Surrogate-model predictions

formula  functional  remark  result
ThN (100) (Fm-3m) on top of NdMg2 (110) (Fd-3m)  ML-estimated r2SCAN+rVV10  -  separation work 1.67 J/m²
Rb2SnCl6 (100) (Fm-3m) on top of Sr4As2O (001) (I4/mmm)  ML-estimated r2SCAN+rVV10  -  separation work 0.29 J/m²
P63/mcm Sc5Si3(10-10) on Fd-3m SrPd2(110)  ML-estimated r2SCAN+rVV10  -  separation work 3.32 J/m²
Ti2InN (0001) (P63/mmc) on top of Cu2SiS3 (010) (Cc)  ML-estimated r2SCAN+rVV10  this method failed a lab check: work of separation  separation work 3.5 J/m²
KBr (100) (Fm-3m) on top of Ba2ZrS4 (001) (I4/mmm)  ML-estimated r2SCAN+rVV10  -  separation work 0.29 J/m²
Ti3SiC2 (0001) (P63/mmc) on top of GaAs (111)A (F-43m)  ML-estimated r2SCAN+rVV10  this method failed a lab check: work of separation  separation work 3.01 J/m²
V3B2 (201) (P4/mbm) on top of LiF (100) (Fm-3m)  ML-estimated r2SCAN+rVV10  this method failed a lab check: work of separation  separation work 0.59 J/m²
P63/mmc Zr(0001) on Fm-3m PbSe(111)  ML-estimated r2SCAN+rVV10  this method failed a lab check: work of separation  separation work 2.38 J/m²
I4/mmm TiAl3(001) on P21/c XeF4(10-2)  ML-estimated r2SCAN+rVV10  this method failed a lab check: work of separation  separation work 6.45 J/m²
Fm-3m TaN(100) on Fm-3m BaF2(111)  ML-estimated r2SCAN+rVV10  this method failed a lab check: work of separation  separation work 0.9 J/m²
CuBSe2 (101) (I-42d) on top of ZnO (11-20) (P63mc)  ML-estimated r2SCAN+rVV10  -  separation work 1.02 J/m²
BaTiO3 (100) (P4mm) on top of TiPtGe (100) (F-43m)  ML-estimated r2SCAN+rVV10  -  separation work 1.8 J/m²
Ta2C (01-11) (P-3m1) on top of Hf (10-10) (P63/mmc)  ML-estimated r2SCAN+rVV10  -  separation work 4.24 J/m²
Ta2O5 (100) covered by Hf (0001)  ML-estimated r2SCAN+rVV10  this method failed a lab check: a work of adhesion's change between two substrates  ideal work of separation (W_sep) 2.95 J/m²
C (111) (Fd-3m) on top of NaMgAs (001) (P4/nmm)  ML-estimated r2SCAN+rVV10  -  separation work 0.77 J/m²
MgB-terminated MgB2 (10−14) covered by Pt (111)  ML-estimated r2SCAN+rVV10  this method has passed no lab check, and failed one on pairs that react  ideal work of separation (W_sep) 3.75 J/m²